Approximate values from a learned model for known or invented materials

Ag3BS4 (I-42m) | ML-r2SCAN meta-GGA | plasma energy in r2SCAN: 2.6 eV
monoclinic FrPu2F8 (#12) | ML-r2SCAN+U | plasma frequency: 0.3 eV
tetragonal Ga2C (#119) | ML-r2SCAN meta-GGA | plasma frequency: 3.5 eV
hexagonal Zr5SiSb3 (#193) | ML-r2SCAN meta-GGA | plasma frequency: 2.6 eV